Machine-learning estimates

ML-r²SCAN and HSE06 run on Fe₂I₂OSe₂Sr₂ [R-3m] finished: static dielectric constant = 11.4
ML-r²SCAN+U, with PBEsol+U's ε∞ run on manganese vanadium oxide (MnVO₂) [R-3m] finished: static dielectric constant = 15.5
ML-HSE06 run on CaGe(PO4)2 [C2/m] finished: static dielectric constant = 9.6
ML-r²SCAN and r²SCAN+rVV10 run on AlBiO3 [R-3] finished: static dielectric constant = 9.8
ML-r²SCAN run on CInLaN₂O₂ [Cc] finished: static dielectric constant = 14.7
ML-r²SCAN run on Mg3Ga2P4 [C2/c] finished: static dielectric constant = 21.7
ML-r²SCAN+U and HSE06 run on MnO₇ReSb [Cmcm] finished: static dielectric constant = 11.8
ML-r²SCAN run on copper molybdenum iridium oxide (CuMo₂IrO₈) [Pna2₁] finished: static dielectric constant = 22.5
ML-r²SCAN and r²SCAN+rVV10 run on mercurous sulfate [P2/c] finished: static dielectric constant = 10.7
ML-r²SCAN and r²SCAN+rVV10 run on calcium zinc nitride (CaZn₂N₂) [P-3m1] finished: static dielectric constant = 18.1
ML-r²SCAN and r²SCAN+rVV10 run on TeS [P1] finished: static dielectric constant = 17.1
ML-r²SCAN+U and HSE06 run on CrI₂·2H₂O [C2/m] finished: static dielectric constant = 6.9
ML-r²SCAN+U and PBEsol+U run on ClNPb [P4/nmm] finished: static dielectric constant = 36.9
ML-r²SCANh run on Al₄Cu₃Mg₄O₁₀Se₉Si₃ [R-3] finished: static dielectric constant = 9.1
ML-r²SCAN and r²SCAN+rVV10 run on potassium barium indium arsenide (K₈Ba₃In₂As₁₀) [C2/c] finished: static dielectric constant = 12.9
ML-r²SCAN run on scandium titanium tin sulfide (Sc₆TiSn₂S₁₂) [Pmmn] finished: static dielectric constant = 32.6
ML-r²SCAN run on strontium titanate [R3m] finished: static dielectric constant = 55.5
ML-r²SCANh run on F₆Mo₄Na₂O₁₆SiZn₄ [C2/m] finished: static dielectric constant = 11.4
ML-r²SCAN run on B₁₄Mg₂₁N₂₉Nd [C2/c] finished: static dielectric constant = 8.4
ML-r²SCAN and r²SCAN+rVV10 run on calcium strontium telluride (Ca₂SrTe₃) [Immm] finished: static dielectric constant = 11.1
ML-r²SCAN+U and HSE06 run on potassium barium iron oxide (K₂BaFe₆O₁₁) [P4bm] finished: static dielectric constant = 12.6
ML-r²SCAN and r²SCAN+rVV10 run on AsF₉MoO [P2₁/c] finished: static dielectric constant = 4.33
ML-r²SCANh run on Zn3Al2Se6 [P212121] finished: static dielectric constant = 8.5
ML-r²SCAN and r²SCAN+rVV10 run on GeNaSe₃V [P2₁/m] finished: static dielectric constant = 24.4
ML-r²SCAN run on barium magnesium niobium oxide (Ba₇MgNb₁₆O₄₈) [Fmm2] finished: static dielectric constant = 46.0
ML-r²SCAN and r²SCAN+rVV10 run on mercury beryllium telluride (HgBeTe₂) [Pna2₁] finished: static dielectric constant = 13.3
ML-r²SCAN run on K3SrPt2CN3 [P-3m1] finished: static dielectric constant = 12.1
ML-r²SCAN0 run on Eu(IO₃)₂·H₂O [P2₁/c] finished: static dielectric constant = 9.2
ML-HSE06 run on lutetium iridium tantalum oxide (LuIrTaO₆) [Pc] finished: static dielectric constant = 22.7
ML-r²SCANh run on AlPSZn [Pna2₁] finished: static dielectric constant = 8.9
ML-r²SCAN and r²SCAN+rVV10 run on Ga4GeSb2Se [I-42m] finished: static dielectric constant = 17.0
ML-r²SCAN and r²SCAN+rVV10 run on H₅C₇O₃F [P2₁/c] finished: static dielectric constant = 4.22